Surrogate-model predictions

When an interstitial cobalt atom paired with beryllium incorporated on the zirconium sublattice in monoclinic zirconia is calculated with ML-DFT-HSE06, the association energy (Be_Zr′′ + Co_i^•• → (Be_Zr-Co_i)^×, > 0 is attractive) is 2.2 eV.
We ran ML-estimated DFT-HSE06 on a hafnium vacancy paired with sodium incorporated on the hafnium sublattice in monoclinic hafnium oxide (space group P21/c) (remark: shallow levels aren't counted) and found that its (7−/5−) transition level above the valence band is 2.91 eV.
We ran ML-DFT-HSE06 on an interstitial nickel atom paired with a substitutional beryllium dopant in diamond cubic silicon (remark: shallow levels aren't counted) and found that its (2−/−) double acceptor level below the conduction band is 0.3 eV.
When germanium incorporated on the silicon sublattice paired with boron incorporated on the carbon sublattice in zinc blende silicon carbide is calculated with ML-DFT-HSE06, the association energy (EF = Ev + Eg/2, > 0 is attractive) is 0.1 eV.
When Cl on N's site next to interstitial Li in wurtzite GaN (space group P63mc) is calculated with ML-DFT-HSE06, the association energy (Cl_N^× + Li_i^• → (Cl_N-Li_i)^•, > 0 is attractive) is 0.22 eV.
We ran ML-estimated DFT-HSE06 on an interstitial beryllium atom paired with an interstitial beryllium atom in α-quartz silica (space group P3221) (remark: shallow levels aren't counted) and found that its (0/2+) transition level above the valence band is 5.22 eV.
We ran ML-estimated DFT-HSE06 on yttrium incorporated on the aluminum sublattice paired with iron incorporated on the aluminum sublattice in corundum (alumina) (remark: shallow levels aren't counted) and found that its (2−/−) double acceptor level below the conduction band is 0.76 eV.
We ran estimated DFT-HSE06 on a native oxygen interstitial paired with nitrogen incorporated on the oxygen sublattice in β-gallium oxide (space group C2/m) and found that its association energy (EF = Ev + Eg/2, > 0 is attractive) is 0.78 eV.
When Ba on B's site next to C on N's site in BN (space group F-43m) is calculated with ML-estimated DFT-HSE06, the association energy (neutral pair from neutral constituents, > 0 is attractive) is 2.07 eV.
We ran ML-predicted DFT-HSE06 on a nitrogen vacancy paired with arsenic incorporated on the nitrogen sublattice in wurtzite aluminum nitride and found that its association energy (As_N^× + V_N′′ → (As_N-V_N)′′, > 0 is attractive) is 1.26 eV.
We ran ML-estimated DFT-HSE06 on titanium incorporated on the silicon sublattice paired with tin incorporated on the silicon sublattice in beta-silicon nitride and found that its association energy (EF = Ev + Eg/2, > 0 is attractive) is -0.02 eV.
We ran ML-predicted DFT-HSE06 on boron incorporated on the germanium sublattice paired with arsenic incorporated on the germanium sublattice in zinc blende Si0.5Ge0.5 (space group F-43m) (an ordered alloy) and found that its association energy (neutral pair from neutral constituents, > 0 is attractive) is 1.34 eV.